Properties predicted by machine learning:

Within ML-r2SCAN+rVV10 with HSE06 band edges, N_Se in indium monoselenide (No. 12) (Δμ at the growth limit of lowest defect ΔH_f) (remark: further charges may be stable) is found to have a formation energy (E_F = E_g/2) of 2.36 eV.
Pt₆ZnTh (No. 12) was studied in ML-r²SCAN, where its ω_p equals 3.42 eV.
P63/mmc Ti2GaN(0001) on R3m MoS2(0001) was studied in ML-r2SCAN+rVV10 with HSE06 band edges (remark: this method failed a lab check), where its φ_Bn equals 0.61 eV.
Within ML-r²SCAN, the (01-1) surface of Na2HfNbCuO6 (P-1) is found to have a surface formation energy of 0.78 J m-2.
Within ML-HSE06, RhNaRb₂F₆ (No. 225) is found to have a predicted band-gap energy of 4.53 eV.
Pd₄AgCu₂In₅Zn₁₀ (No. 160) was studied in ML-r²SCAN, where its ΔH_f equals -0.23 eV/atom.
the (112) ZrPbO₄ surface (No. 88) was studied in ML-r2SCAN+U, where its surface formation energy equals 1.07 J m-2.
Within ML-r2SCAN+rVV10, Fm-3m Ag(111) on P-3m1 CaI2(0001) (remark: this method failed a lab check) is found to have a work of separation (WoS) of 0.34 J m-2.
Within ML-r²SCAN, the Pd(H) alloy at 750 K is found to have a Gibbs free energy of grain boundary segregation of -0.11 eV.
Within ML-r²SCAN, a pair of Cu_Pt and Pt_Cu antisite defects in AlPtCuSc (No. 216) (charge: 0) is found to have a close anti-site pair energy of 0.24 eV.
V_Te in In₂TeS₄ (No. 12) was studied in ML-r2SCAN+rVV10 with HSE06 band edges (remark: further charges may be stable), where its (0/1-) acceptor level above the valence band equals 0.44 eV.
Within ML-r2SCAN+rVV10, non-crystalline Hf₀.₆₆Si₀.₃₄O₀.₈₃₉N₀.₇₇₄ (remark: a learned potential made the glass) is found to have a mass density of 7.78 g/cm3.
the CdSe (0001̄)/ScRh interface was studied in ML-r²SCAN, where its interfacial energy equals -0.08 J m-2.
Within ML-r2SCAN+rVV10, non-crystalline Nb₁₃C₄₃H₄₄ (ρ = 2.364 g/cm³) (remark: a learned potential made the glass) is found to have a formation energy of 0.12 eV/atom.
Within ML-r²SCAN, largely disordered TaMo on amorphous Al2O3 with 4.5 O/nm² between them (remark: a learned potential made the glass; this method failed a lab check) is found to have an effective work function of the metal on the dielectric of 4.25 eV.
CeCu2Zn3 (P6/mmm) was studied in ML-r²SCAN, where its shear modulus of elasticity equals 47.1 GPa.
Y₈S₁₁ (No. 63) was studied in ML-r2SCAN, from the Fermi surface, where its mean intraband plasma frequency equals 2.29 eV.
non-crystalline Si₀.₆Al₀.₄O₁.₂₂₁N₀.₃₈₆ was studied in ML-r²SCAN (remark: a learned potential made the glass), where its formation energy equals -2.47 eV/atom.
Ce (001) deposited on Ta₂Si (112) was studied in ML-r2SCAN+rVV10 (remark: this method failed a lab check), where its interfacial cleavage energy equals 3.20 J m-2.
monolayer WSi2N4 on ZrTe2 was studied in ML-r2SCAN+rVV10, where its unrelaxed work of separation W_sep equals 0.27 J m-2.
Within ML-r²SCAN, amorphous SiO2/HfO2 with an oxide layer of 50% Mo and 50% Pr (remark: a learned potential made the glass; this method failed a lab check; the HfO2 is largely crystalline) is found to have a ΔV_th of -0.401 V.
the LuIr₂ (110)/SiO₂ (110) [I4̄2d] interface was studied in ML-r2SCAN+rVV10 with HSE06 band edges (remark: this method failed a lab check), where its φ_Bn equals 2.79 eV.
Within ML-r2SCAN+rVV10, v_Y⁰ in Y₅S₄ (No. 166) (in the yttrium-rich limit) is found to have an E_form of 1.45 eV.
the (101̄0) Ni₂YSrP₂ surface (No. 194) was studied in ML-r²SCAN, where its workfunction equals 3.57 eV.
Sr2MnTe3 (Pnma) was studied in ML-r2SCAN+rVV10 and HSE06, where its electronic contribution to the dielectric constant equals 6.21.
Within ML-r²SCAN, scandium dissolved at low concentration in gold is found to have a solution energy relative to the elemental solute of -2.52 eV.
amorphous Ge87Bi13 oxide was studied in ML-r2SCAN with HSE06's shift (remark: a learned potential made the glass; this method failed a lab check), where its predicted Tauc gap equals 4.74 eV.
Within ML-r²SCAN, a pair of Al_Mg and Mg_Al antisite defects in Al₄RuMg (No. 63) (charge: 0) is found to have a close anti-site pair energy of 0.62 eV.
Within ML-r2SCAN+rVV10, the hexagonal C (0001)/NiS (112̄0) interface (remark: this method failed a lab check) is found to have a work of separation (WoS) of 0.32 J m-2.
the (101̄7) WY₂Ra₃O₉ surface (No. 160) (from the bulk band edges) was studied in ML-r²SCAN, where its IP equals 4.61 eV.
Within ML-r2SCAN+U, CaMgNb8Fe4O28 (P-1) is found to have a shear modulus of elasticity of 57 GPa.
the AlGaN₂ (0001)/Pt₃Sn interface was studied in ML-r2SCAN with HSE06 band edges (remark: this method failed a lab check), where its φ_Bn equals 2.18 eV.